Surrogate-model predictions

According to surrogate HSE06, chromium diffusing interstitially in monoclinic hafnium(IV) oxide (P2<sub>1</sub>/c) (+1 charge state) has a migration barrier of 2.98 eV.
According to estimated r²SCAN, vacancy-mediated tellurium diffusion on the oxygen sublattice in ZnO (zinc monoxide) (+2 charge state) has a migration barrier of 2.08 eV.
According to ML-r²SCAN, vanadium diffusing interstitially in monoclinic zirconium(IV) oxide (P2<sub>1</sub>/c) (+5 charge state) has a migration barrier of 1.96 eV.
At the ML-estimated r²SCAN level, bismuth diffusing interstitially in hexagonal lanthanum sesquioxide (P-3m1) (+1 charge state) shows a migration barrier of 0.74 eV.
According to estimated r²SCAN, platinum diffusing interstitially in ordered crystalline indium gallium zinc oxide (P2/m) (+1 charge state) has a migration barrier of 1.06 eV.
According to estimated r²SCAN, arsenic diffusing interstitially in 4H-carborundum (P6<sub>3</sub>mc) (+2 charge state) has a migration barrier of 2.22 eV.
At the ML-predicted r²SCAN level, magnesium diffusing interstitially in ZnTe (zinc telluride) (neutral) shows a migration barrier of 0.97 eV.
According to ML-predicted r²SCAN, vacancy-mediated arsenic diffusion on the tantalum sublattice in rock salt tantalum(IV) carbide (Fm-3m) has a migration barrier of 4.47 eV.